{"formula": "CsRaBiTeO₆", "sg": "No. 1", "xc": "ML-r²SCAN", "hole mass [m_e]": 0.95}
{"formula": "NaAlGeSe₄", "sg": "No. 23", "xc": "ML-r²SCAN", "hole mass [m_e]": 1.10}
{"formula": "Zn₂MgCrO₆", "sg": "No. 225", "xc": "ML-r²SCAN", "hole mass [m_e]": 1.76}
{"formula": "Mg₃Zr₃Cu₂Bi₂O₁₃", "sg": "No. 14", "xc": "ML-r²SCAN", "hole mass [m_e]": 5.8}